Properties predicted by machine learning for materials that may not exist (not simulated directly).

Cr2P3O12 (#167) was studied in ML-r²SCAN+U, where its ρλ product along the best axis equals 63.2 ×10⁻¹⁶ Ω m².
Within ML-r²SCAN+rVV10, SnFe2CaS4 (#123) is found to have a cohesive energy Ec of 4.35 eV/atom.